# Neural-network predictions for real and hypothetical materials (not simulated directly)

Crystal	Functional	Remark	Elastic modulus [GPa]
glassy 33.3Y2O3–25.4P2O5–34.9ZrO2–6.3GeO2 (mol%)	ML-r²SCAN+rVV10	a learned potential made the glass	92
glassy La0.53Ti0.24Sc0.13Si0.1O0.733N0.625	ML-r²SCAN+rVV10	a learned potential made the glass	96
glassy 83ZnO–17SnO2 (mol%)	ML-r²SCAN+rVV10	a learned potential made the glass	101
glassy 65.1SiO2–14.3Al2O3–20.6BaO (mol%)	ML-r²SCAN+rVV10	a learned potential made the glass	64